Output of a DFT surrogate for known or invented materials:

Bi4(P2Se6)3 (space group P-1), N on Se's site; ML-hybrid DFT (HSE06) (remark: further charges may be stable); (0/1-) charge transition level above the VBM: 0.25 eV